Q: What does ML-r2SCAN meta-GGA give for Al2Au2SnSc (P-3m1)?
A: The Im ε_inter at ħω = 0.75 eV is 47.

Task: estimate the ML-r2SCAN meta-GGA result for PdPt2Bi2 (C2/m).
Answer: Im ε_inter at ħω = 0.75 eV 61

Task: estimate the ML-r2SCAN meta-GGA result for CoAuMo4N2 (P-6m2).
Answer: Im ε_inter at ħω = 0.75 eV 62

Task: estimate the ML-r2SCAN meta-GGA result for Sn2TaTi5 (P-4m2).
Answer: Im ε_inter at ħω = 0.75 eV 44

Q: What does ML-r2SCAN meta-GGA give for AuSi12Y6 (P4)?
A: The Im ε_inter at ħω = 0.75 eV is 48.

Q: What does ML-r2SCAN meta-GGA give for Rh4Pd3InO12 (Im-3)?
A: The Im ε_inter at ħω = 0.75 eV is 8.

Q: What does ML-r2SCAN meta-GGA give for SrYNi4Si2 (P63mc)?
A: The Im ε_inter at ħω = 0.75 eV is 13.

Q: What does ML-r2SCAN meta-GGA give for Si2Ge7As7Se8 (Immm)?
A: The Im ε_inter at ħω = 0.75 eV is 10.

Task: estimate the ML-r2SCAN meta-GGA result for CaGa4CoGeIr3 (F-43m).
Answer: Im ε_inter at ħω = 0.75 eV 43

Q: What does ML-r2SCAN+rVV10 give for Ti6ON2 (P-31m)?
A: The Im ε_inter at ħω = 0.75 eV is 28.

Task: estimate the ML-r2SCAN meta-GGA result for AuPt8AgCu8Y6 (P1).
Answer: Im ε_inter at ħω = 0.75 eV 46

Q: What does ML-r2SCAN meta-GGA give for Ca3Ti9GaPd2 (P321)?
A: The Im ε_inter at ħω = 0.75 eV is 47.

Task: estimate the ML-r2SCAN meta-GGA result for FeMn3B2 (Fmm2).
Answer: Im ε_inter at ħω = 0.75 eV 48

Q: What does ML-r2SCAN meta-GGA give for Rh3Ni4Fe5Ba18 (R-3m)?
A: The Im ε_inter at ħω = 0.75 eV is 25.

Task: estimate the ML-r2SCAN meta-GGA result for LiNiSn2 (R3m).
Answer: Im ε_inter at ħω = 0.75 eV 24

Task: estimate the ML-r2SCAN+rVV10 result for Al15Mn14Se2F5 (P2/m).
Answer: Im ε_inter at ħω = 0.75 eV 24

Q: What does ML-r2SCAN meta-GGA give for TaSiGeTePt3 (P4mm)?
A: The Im ε_inter at ħω = 0.75 eV is 21.

Q: What does ML-r2SCAN meta-GGA give for Zn2Al4LaCa2 (Amm2)?
A: The Im ε_inter at ħω = 0.75 eV is 45.

Task: estimate the ML-r2SCAN meta-GGA result for LaScAl3 (Cmcm).
Answer: Im ε_inter at ħω = 0.75 eV 32

Task: estimate the ML-r2SCAN meta-GGA result for Hf3ThMn2Bi2 (I4/mmm).
Answer: Im ε_inter at ħω = 0.75 eV 27

Q: What does ML-r2SCAN+rVV10 give for Ru3In8 (C2/m)?
A: The Im ε_inter at ħω = 0.75 eV is 27.

Task: estimate the ML-r2SCAN meta-GGA result for Sc3Pt4Si4 (Immm).
Answer: Im ε_inter at ħω = 0.75 eV 16

Q: What does ML-r2SCAN+rVV10 give for ZrY5As6 (C2/m)?
A: The Im ε_inter at ħω = 0.75 eV is 1.3.

Task: estimate the ML-r2SCAN meta-GGA result for RhW2Nb3 (P4/mmm).
Answer: Im ε_inter at ħω = 0.75 eV 76